Output of a DFT surrogate for materials that may not exist:

Task: estimate the ML-HSE06+SOC result for In₀.₀₆₂₅Al₀.₉₃₇₅As₀.₃₁₂₅Sb₀.₆₈₇₅/AlSb on InAs(001) (remark: this method failed a lab check).
Answer: conduction band discontinuity ΔEc (positive if higher in AlSb) 0.13 eV

Q: What does ML-HSE06+SOC give for InₓGa₁₋ₓSb (x = 0.5)/In₀.₉₃₇₅Al₀.₀₆₂₅As₀.₁₂₅P₀.₈₇₅ on InAs(001) (remark: this method failed a lab check)?
A: The conduction band discontinuity ΔEc (positive if higher in In₀.₉₃₇₅Al₀.₀₆₂₅As₀.₁₂₅P₀.₈₇₅) is -0.34 eV.

Q: What does ML-HSE06+SOC give for InP/Hg0.5Cd0.5Se on InP0.875Sb0.125(001) (remark: this method failed a lab check)?
A: The conduction band discontinuity ΔEc (positive if higher in Hg₀.₅Cd₀.₅Se) is -0.77 eV.

Task: estimate the ML-HSE06+SOC result for AlₓGa₁₋ₓAs (x = 0.25)/InₓGa₁₋ₓP (x = 0.3125) on GaAs(001) (remark: this method failed a lab check).
Answer: conduction band discontinuity ΔEc (positive if higher in In₀.₃₁₂₅Ga₀.₆₈₇₅P) 0.07 eV

Task: estimate the ML-HSE06+SOC result for In0.125Ga0.875Sb/In0.1875Al0.8125As0.75Sb0.25 on InAs(110) (remark: this method failed a lab check).
Answer: conduction band discontinuity ΔEc (positive if higher in In₀.₁₈₇₅Al₀.₈₁₂₅As₀.₇₅Sb₀.₂₅) -0.01 eV

Task: estimate the ML-HSE06+SOC result for In₀.₃₁₂₅Al₀.₆₈₇₅As₀.₆₈₇₅Sb₀.₃₁₂₅/GaAs₁₋ₓSbₓ (x = 0.3125) on InP₀.₈₇₅Sb₀.₁₂₅(001) (remark: this method failed a lab check).
Answer: conduction band discontinuity ΔEc (positive if higher in GaAs₀.₆₈₇₅Sb₀.₃₁₂₅) -0.58 eV

Task: estimate the ML-HSE06+SOC result for HgₓMg₁₋ₓS (x = 0.125)/AlₓGa₁₋ₓAs (x = 0.1875) on GaAs(001) (remark: this method failed a lab check).
Answer: conduction band discontinuity ΔEc (positive if higher in Al₀.₁₈₇₅Ga₀.₈₁₂₅As) 0.14 eV

Task: estimate the ML-HSE06+SOC result for GaAs/In₀.₂₅Al₀.₂₅Ga₀.₅As₀.₉₃₇₅Sb₀.₀₆₂₅ on InP(110) (remark: this method failed a lab check).
Answer: conduction band discontinuity ΔEc (positive if higher in In₀.₂₅Al₀.₂₅Ga₀.₅As₀.₉₃₇₅Sb₀.₀₆₂₅) 0.23 eV

Q: What does ML-HSE06+SOC give for In0.25Ga0.75P/In0.25Al0.75As on GaAs(110) (remark: this method failed a lab check)?
A: The conduction band discontinuity ΔEc (positive if higher in In₀.₂₅Al₀.₇₅As) is -0.11 eV.

Task: estimate the ML-HSE06+SOC result for ZnₓCd₁₋ₓSe (x = 0.5625)/InAs₁₋ₓPₓ (x = 0.6875) on GaAs(001) (remark: this method failed a lab check).
Answer: conduction band discontinuity ΔEc (positive if higher in InAs₀.₃₁₂₅P₀.₆₈₇₅) -0.07 eV

Q: What does ML-HSE06+SOC give for Zn₀.₄₃₇₅Mg₀.₅₆₂₅S₀.₅₆₂₅Te₀.₄₃₇₅/AlAs₁₋ₓPₓ (x = 0.125) on InP(001) (remark: this method failed a lab check)?
A: The conduction band discontinuity ΔEc (positive if higher in AlAs₀.₈₇₅P₀.₁₂₅) is -0.37 eV.

Task: estimate the ML-HSE06+SOC result for InₓGa₁₋ₓP (x = 0.5625)/ZnₓMg₁₋ₓS (x = 0.1875) on GaAs(110) (remark: this method failed a lab check).
Answer: conduction band discontinuity ΔEc (positive if higher in Zn₀.₁₈₇₅Mg₀.₈₁₂₅S) 0.35 eV

Q: What does ML-HSE06+SOC give for In₀.₅Ga₀.₅P₀.₉₃₇₅Sb₀.₀₆₂₅/GaAs₁₋ₓPₓ (x = 0.5625) on InP(001) (remark: this method failed a lab check)?
A: The conduction band discontinuity ΔEc (positive if higher in GaAs₀.₄₃₇₅P₀.₅₆₂₅) is 0.02 eV.

Task: estimate the ML-HSE06+SOC result for InₓAl₁₋ₓAs (x = 0.625)/InAs on Ge(110) (remark: this method failed a lab check).
Answer: conduction band discontinuity ΔEc (positive if higher in InAs) -0.49 eV

Task: estimate the ML-HSE06+SOC result for In₀.₂₅Ga₀.₇₅As₀.₆₈₇₅Sb₀.₃₁₂₅/AlP on In₀.₅₅₃Ga₀.₄₄₇As(110) (remark: this method failed a lab check).
Answer: conduction band discontinuity ΔEc (positive if higher in AlP) 0.10 eV

Task: estimate the ML-HSE06+SOC result for InₓGa₁₋ₓAs (x = 0.125)/HgₓZn₁₋ₓS (x = 0.5) on Zn₀.₅₆₂₅Cd₀.₄₃₇₅S(001) (remark: this method failed a lab check).
Answer: conduction band discontinuity ΔEc (positive if higher in Hg₀.₅Zn₀.₅S) -0.61 eV

Task: estimate the ML-HSE06+SOC result for Si₁₋ₓSnₓ (x = 0.09375)/Si₁₋ₓSnₓ (x = 0.125) on Si₀.₅Ge₀.₅(001) (remark: this method failed a lab check).
Answer: conduction band discontinuity ΔEc (positive if higher in Si₀.₈₇₅Sn₀.₁₂₅) 0.05 eV

Task: estimate the ML-HSE06+SOC result for In0.375Ga0.625Sb/AlSb on InAs(001) (remark: this method failed a lab check).
Answer: conduction band discontinuity ΔEc (positive if higher in AlSb) 0.51 eV

Task: estimate the ML-HSE06+SOC result for Cd₀.₇₅Mg₀.₂₅S₀.₆₈₇₅Te₀.₃₁₂₅/Cd₀.₅₆₂₅Mg₀.₄₃₇₅S₀.₅Se₀.₅ on ZnTe(001) (remark: this method failed a lab check).
Answer: conduction band discontinuity ΔEc (positive if higher in Cd₀.₅₆₂₅Mg₀.₄₃₇₅S₀.₅Se₀.₅) 0.13 eV

Q: What does ML-HSE06+SOC give for AlAs₁₋ₓPₓ (x = 0.3125)/AlₓGa₁₋ₓAs (x = 0.25) on In₀.₀₆₂₅Al₀.₉₃₇₅As(001) (remark: this method failed a lab check)?
A: The conduction band discontinuity ΔEc (positive if higher in Al₀.₂₅Ga₀.₇₅As) is 0.19 eV.

Q: What does ML-HSE06+SOC give for ZnSe₁₋ₓTeₓ (x = 0.125)/AlAs₁₋ₓPₓ (x = 0.3125) on In₀.₃₇₅Ga₀.₆₂₅As(001) (remark: this method failed a lab check)?
A: The conduction band discontinuity ΔEc (positive if higher in AlAs₀.₆₈₇₅P₀.₃₁₂₅) is -0.04 eV.

Task: estimate the ML-HSE06+SOC result for AlAs₁₋ₓSbₓ (x = 0.4375)/AlₓGa₁₋ₓAs (x = 0.6875) on InP(110) (remark: this method failed a lab check).
Answer: conduction band discontinuity ΔEc (positive if higher in Al₀.₆₈₇₅Ga₀.₃₁₂₅As) -0.15 eV

Q: What does ML-HSE06+SOC give for Al₀.₀₆₂₅Ga₀.₉₃₇₅As₀.₃₁₂₅P₀.₆₈₇₅/AlP on AlAs(001) (remark: this method failed a lab check)?
A: The conduction band discontinuity ΔEc (positive if higher in AlP) is -0.46 eV.

Task: estimate the ML-HSE06+SOC result for In0.375Al0.625As/In0.4375Al0.125Ga0.4375As on InP(110) (remark: this method failed a lab check).
Answer: conduction band discontinuity ΔEc (positive if higher in In₀.₄₃₇₅Al₀.₁₂₅Ga₀.₄₃₇₅As) -0.50 eV

Task: estimate the ML-HSE06+SOC result for In₀.₁₈₇₅Al₀.₁₈₇₅Ga₀.₆₂₅N/InₓAl₁₋ₓN (x = 0.0625) on In₀.₃₇₅Al₀.₆₂₅N(10−10) (remark: this method failed a lab check).
Answer: conduction band discontinuity ΔEc (positive if higher in In₀.₀₆₂₅Al₀.₉₃₇₅N) 1.05 eV

Q: What does ML-HSE06+SOC give for GaAs₁₋ₓSbₓ (x = 0.1875)/Hg₀.₁₂₅Zn₀.₈₇₅S₀.₂₅Se₀.₇₅ on GaAs(110) (remark: this method failed a lab check)?
A: The conduction band discontinuity ΔEc (positive if higher in Hg₀.₁₂₅Zn₀.₈₇₅S₀.₂₅Se₀.₇₅) is -0.20 eV.

Task: estimate the ML-HSE06+SOC result for InAs/InAs₁₋ₓPₓ (x = 0.875) on In₀.₁₂₅Al₀.₈₇₅Sb(001) (remark: this method failed a lab check).
Answer: conduction band discontinuity ΔEc (positive if higher in InAs₀.₁₂₅P₀.₈₇₅) 0.41 eV

Q: What does ML-HSE06+SOC give for In0.25Al0.25Ga0.5As/GaAs on InP(001) (remark: this method failed a lab check)?
A: The conduction band discontinuity ΔEc (positive if higher in GaAs) is -0.12 eV.

Q: What does ML-HSE06+SOC give for In0.1875Al0.125Ga0.6875As/AlAs0.3125P0.1875Sb0.5 on Ge(110) (remark: this method failed a lab check)?
A: The conduction band discontinuity ΔEc (positive if higher in AlAs₀.₃₁₂₅P₀.₁₈₇₅Sb₀.₅) is -0.14 eV.

Task: estimate the ML-HSE06+SOC result for GaAs₁₋ₓSbₓ (x = 0.25)/In₀.₃₁₂₅Al₀.₆₈₇₅As₀.₁₂₅P₀.₈₇₅ on In₀.₃₂Ga₀.₆₈As(110) (remark: this method failed a lab check).
Answer: conduction band discontinuity ΔEc (positive if higher in In₀.₃₁₂₅Al₀.₆₈₇₅As₀.₁₂₅P₀.₈₇₅) 0.28 eV

Task: estimate the ML-HSE06+SOC result for Hg₀.₆₈₇₅Zn₀.₃₁₂₅S₀.₀₆₂₅Te₀.₉₃₇₅/MgTe on CdTe(110) (remark: this method failed a lab check).
Answer: conduction band discontinuity ΔEc (positive if higher in MgTe) 1.72 eV

Task: estimate the ML-HSE06+SOC result for In₀.₀₆₂₅Al₀.₈₇₅Ga₀.₀₆₂₅As/GaAs on AlP(001) (remark: this method failed a lab check).
Answer: conduction band discontinuity ΔEc (positive if higher in GaAs) 0.35 eV